Q: What does ML-r2SCAN give for BaPdIr2 [R3m, rhombohedral]?
A: The E(lowest non-FM order) − E(FM) is -2 meV per magnetic atom.